Properties predicted by machine learning for known or invented materials (not first-principles results):

[ML-r2SCAN+rVV10 with HSE06 band edges] CuZn(110) bonded to WO3(−101): n-SBH = 0.02 eV
[ML-r2SCAN+rVV10 with HSE06 band edges] Tl(0001) on LiNbO3(11−20) (lithium niobate structure): n-SBH = 0.58 eV
[ML-r2SCAN+rVV10 with HSE06 band edges] Cu3Au(111) bonded to NaF(110): n-SBH = 3.74 eV
[ML-r2SCAN+rVV10 with HSE06 band edges] Ni(111) bonded to NaCl(110): n-SBH = 2.52 eV
[ML-r2SCAN+rVV10 with HSE06 band edges] CuPd(110) bonded to Zr-terminated CaZrO3(010): n-SBH = 2.66 eV
[ML-r2SCAN+rVV10 with HSE06 band edges] Mo(110) bonded to CaF2(111): n-SBH = 3.23 eV
[ML-r2SCAN+rVV10 with HSE06 band edges] Rh(001) bonded to baddeleyite-type ZrO2(−111): n-SBH = 2.03 eV
[ML-r2SCAN+rVV10 with HSE06 band edges] V(110) bonded to NaF(110): n-SBH = 1.80 eV